Machine-learning estimates for materials that may not exist

| crystal | symmetry | system | method | remark | result |
|---|---|---|---|---|---|
| HgBe<sub>3</sub>O<sub>4</sub> | I-4m2 | pair of Hg_Be and Be_Hg antisite defects, charge: 0 | ML-r2SCAN meta-GGA | - | defect formation energy E<sub>form</sub> of a closely spaced antisite pair 1.89 eV |
| K<sub>x</sub>Ag<sub>1−x</sub>NbO<sub>3</sub> (x = 0.5)/LaScO<sub>3</sub> interface grown on BaTiO<sub>3</sub>(001) | - | - | an ML model of a dielectric-dependent hybrid + spin-orbit coupling | this method failed a lab check | conduction-band edge of LaScO<sub>3</sub> above that of K<sub>0.5</sub>Ag<sub>0.5</sub>NbO<sub>3</sub> 3.14 eV |
| IrTaN<sub>2</sub> | R3m | - | ML-r2SCAN meta-GGA | - | formation energy -0.48 eV per atom |
| Tl3BaSr2Br9 | P-3m1 | - | ML-HSE06 hybrid DFT | - | estimated E<sub>g</sub> 4.69 eV |
| Ba<sub>3</sub>SiN<sub>3</sub>H | Cmce | - | ML-DFT (PBEsol) | - | formation energy -0.90 eV per atom |
| Cr<sub>3</sub>Si/GaN(10-10) | - | - | ML-r2SCAN meta-GGA | - | interfacial energy σ 2.59 J/m2 |
| Ca<sub>2</sub>Ga<sub>2</sub>O<sub>2</sub>S<sub>3</sub> | P-3m1 | - | ML-r²SCAN+rVV10 | without LO-TO splitting | highest phonon wavenumber at q = 0 (without LO–TO splitting) 780 cm⁻¹ |
| Hf | P4<sub>1</sub>32 | Zn at infinite dilution | ML-r2SCAN meta-GGA | - | E<sub>sol</sub> relative to the pure solute element -0.03 eV |
| Au<sub>2</sub>Zn<sub>3</sub>(1 1 0) surface | Fdd2 | - | ML-RPBE | - | RPBE adsorption energy of O 0.69 eV |
| interface between Ag(001) and NaCl(110) | - | - | ML-r²SCAN+rVV10 | this method failed a lab check | work of separation (WoS) 0.46 J/m2 |
| PtSe(1 0 1) surface | P4<sub>2</sub>/m | from the bulk band edges | ML-HSE06 hybrid DFT | - | ionization potential (IP) 5.89 eV |
| Sc4Cu3Al | R-3m | - | ML-r2SCAN meta-GGA | - | bare plasma frequency ω<sub>pl</sub> 3.98 eV |
| AlAs0.875P0.125/AlP0.625Sb0.375 on GaAs(001) | - | - | ML-HSE06 + spin-orbit coupling | this method failed a lab check | valence-band edge of AlAs<sub>0.875</sub>P<sub>0.125</sub> above that of AlP<sub>0.625</sub>Sb<sub>0.375</sub> -0.61 eV |
| Ag<sub>2</sub>SiTe<sub>2</sub>S | Cmc2<sub>1</sub> | - | ML-HSE06+D3 | - | formation energy -0.17 eV per atom |
| Nb<sub>6</sub>As<sub>7</sub> | P-6m2 | - | ML-r2SCAN meta-GGA | - | room-temperature resistivity 88 uOhm cm |
| GeIrAs | Pnma | pair of Ir_Ge and Ge_Ir antisite defects, charge: 0 | ML-r2SCAN meta-GGA | - | defect formation energy E<sub>form</sub> of a closely spaced antisite pair 3.43 eV |
| amorphous Si62Ni23Zr15 oxynitride with 13% N | - | - | ML-r²SCAN+rVV10 | a learned potential made the glass | formation energy relative to the pure elements -2.60 eV per atom |
| CaRh2Zn3 | P6/mmm | - | ML-r2SCAN meta-GGA | - | estimated E<sub>g</sub> 0.00 eV |
| V18Sb3OsRh2 | Cmm2 | - | ML-r2SCAN meta-GGA | - | bare plasma frequency ω<sub>pl</sub> 2.30 eV |
| Ag<sub>2</sub>BiAlS<sub>4</sub> | P-31m | - | ML-r2SCAN meta-GGA | - | conduction-band effective mass 0.32 mₑ |
| InSiS<sub>3</sub> | C2/m | F-on-S substitution (F<sub>S</sub>), in the growth limit that most favours this defect | ML-r²SCAN+rVV10 with HSE06 band edges | further charges may be stable | formation energy with the Fermi level at midgap 0.47 eV |
| Rb<sub>2</sub>NiCo<sub>2</sub>S<sub>4</sub>(0 1 2) surface | Fmmm | - | ML-r2SCAN meta-GGA | - | ionization potential (IP) 3.72 eV |
| interface between RuAl(110) and La-terminated La<sub>2</sub>SiO<sub>5</sub>(010) | - | - | ML-r²SCAN+rVV10 | this method failed a lab check | work of separation (WoS) 1.10 J/m2 |
| LiGe<sub>3</sub>P<sub>3</sub>(1 1 0) surface | Pbam | - | ML-r2SCAN meta-GGA | - | surface formation energy 0.37 J/m2 |